This document contains no calculations or measurements, only machine-learned estimates of what each named method would give. Some random noise has been added.

The table lists the ML-estimated HSE06 binding energy for the nearest-neighbour pair of the Na-on-In substitution and a vacancy left by a missing In atom in bixbyite In2O3 (remark: all defects neutral) as -0.06 eV.
In the case of an interstitial vanadium atom at the Nb3Ga2 (relaxed from COD 1523839)/Si(110) interface (remark: an idealized interface), the energy of segregation (dopant at the optimal interface site minus dopant in the semiconductor) from ML-estimated r2SCAN is about -3.1 eV.
ML-estimated HSE06 capture energy (drop in energy on adding one neutral interstitial to the neutral cluster) for a single C interstitial held at a vacancy decorated with three S on adjacent substitutional sites in silicon: 1.7 eV.
The segregation energy per dopant atom obtained with ML-estimated r2SCAN for the Mn_i defect at the Si(110) face beneath a layer of ZrVSi (remark: an idealized interface) is -2.1 eV.
ML-estimated HSE06 association energy (energy released on pairing, with all species neutral) for an extra Cu atom on the monolayer in the first coordination shell of vanadium occupying one Mo site in monolayer MoS2: about 2.1 eV.
The segregation energy per dopant atom for Zn occupying one Si site at the interface between ZrMo2 and Si(001) (remark: an idealized interface), according to ML-estimated r2SCAN, is -2.4 eV.
For Sb on Si(001) with As at a site normally held by Si at the interface (remark: an idealized interface), the best-site segregation energy (interface minus semiconductor interior) expected from ML-estimated r2SCAN is -0.29 eV.
Turning to the interface between Cr(110) and Ti-ended Mn5Si3-type Ti5Si3(0001) containing S at 0.59 monolayer coverage (remark: not checked against measurements), the ML-estimated r2SCAN work of adhesion (energy per area to part the interface into relaxed surfaces, leaving the impurity where the energy is lower) amounts to 2.2 J/m².
Within the ML-estimated HSE06 approximation, the binding energy (drop in energy from two distant neutral defects to one neutral pair) for a pair of adjacent defects in cubic BN comprising a single Sb atom replacing B and Si at a site normally held by N takes the value 4.6 eV.
Density functional theory with ML-estimated r2SCAN puts the interface segregation energy for substitutional Be on the Si site at the interface of Si(001) with an overlayer of amorphous Si0.9Ge0.1O2 (remark: an idealized interface; a learned potential made the glass) at about -1.0 eV.
ML-estimated HSE06 | the first-neighbour pair formed by Te occupying one S site and an extra H atom between lattice sites in zinc-blende ZnS | pair binding energy (neutral charge states, negative if unbound) | 0.56 eV
Q: What is the ML-estimated HSE06 defect-pair binding energy for Ti at an interstitial site as a nearest neighbour of a single O interstitial in InGaAs2 (P-4m2) (remark: all defects neutral)? A: 1.9 eV.
What does ML-estimated r2SCAN give for the interfacial work of separation (both surfaces relaxed, impurity retained by the one that binds it more strongly) of Ni(001)/ilmenite-type MgTiO3(10-14) with 8.0 H atoms per square nanometre between film and substrate (remark: not checked against measurements)? about 1.0 J/m2.
With ML-estimated r2SCAN+rVV10, the interfacial work of separation (both surfaces relaxed, impurity retained by the one that binds it more strongly) for an interface holding 7.0e14 O atoms per square centimetre between Pt(111) and SiO2(001) (α-cristobalite structure) (remark: this method failed a lab check: a work of adhesion's change between two substrates) is 1.59 J/m².
